{"compound": "SrVO3 on 4H-SiC(0001)", "method": "ML-r²SCAN", "interface energy per unit area [J/m2]": -1.9}
{"compound": "VNi2 on AlN(0001)", "method": "ML-r²SCAN", "interface energy per unit area [J/m2]": 2.6}
{"compound": "ZnO(10-10)–Fe5Si3 interface", "method": "ML-r²SCAN", "interface energy per unit area [J/m2]": 1.8}
{"compound": "GaN(0001)–YPd3 interface", "method": "ML-r²SCAN", "interface energy per unit area [J/m2]": 1.2}
{"compound": "Ga2AsP(001)–ZrBi interface", "method": "ML-r²SCAN", "interface energy per unit area [J/m2]": 0.2}
{"compound": "TiAl3 on H-terminated diamond(111)", "method": "ML-r²SCAN", "interface energy per unit area [J/m2]": 0.7}
{"compound": "InAs(110)–Pt3Si interface", "method": "ML-r²SCAN", "interface energy per unit area [J/m2]": 0.5}
{"compound": "Pt2Ge on ZnO(0001)", "method": "ML-r²SCAN", "interface energy per unit area [J/m2]": 1.0}
{"compound": "InAlAs2(001)–TaAl3 interface", "method": "ML-r²SCAN", "interface energy per unit area [J/m2]": 1.1}
{"compound": "AlN(000-1)–VRh interface", "method": "ML-r²SCAN", "interface energy per unit area [J/m2]": 1.9}
{"compound": "PdSn4 on ZnSe(001)", "method": "ML-r²SCAN", "interface energy per unit area [J/m2]": 0.6}
{"compound": "diamond(110)–TiB interface", "method": "ML-r²SCAN", "interface energy per unit area [J/m2]": 3.5}
{"compound": "AlN(000-1)–LuSi interface", "method": "ML-r²SCAN", "interface energy per unit area [J/m2]": 1.9}
{"compound": "IrTe2 on Si(111), with segregated C", "method": "ML-r²SCAN", "interface energy per unit area [J/m2]": 0.5}
{"compound": "α-Ga2O3(0001)–CrB interface", "method": "ML-r²SCAN", "interface energy per unit area [J/m2]": 1.3}
{"compound": "NiZn on Ga2AsSb(001)", "method": "ML-r²SCAN", "interface energy per unit area [J/m2]": 0.8}
{"compound": "Ga2AsSb(001)–TiNi interface", "method": "ML-r²SCAN", "interface energy per unit area [J/m2]": 0.3}
{"compound": "O-terminated diamond(001)–MnSi interface", "method": "ML-r²SCAN", "interface energy per unit area [J/m2]": -0.9}
{"compound": "CdTe(110)–MgRh interface", "method": "ML-r²SCAN", "interface energy per unit area [J/m2]": 0.2}
{"compound": "GaP(001)–Ho interface", "method": "ML-r²SCAN", "interface energy per unit area [J/m2]": -3.3}
{"compound": "GaN(0001)–Ti5Si3 interface", "method": "ML-r²SCAN", "interface energy per unit area [J/m2]": 0.4}
{"compound": "Ta5B6 on β-Ga2O3(010)", "method": "ML-r²SCAN", "interface energy per unit area [J/m2]": 2.0}
{"compound": "6H-SiC(0001)–RhSn2 interface", "method": "ML-r²SCAN", "interface energy per unit area [J/m2]": 1.5}
{"compound": "diamond(111)–ScPd interface", "method": "ML-r²SCAN", "interface energy per unit area [J/m2]": 2.5}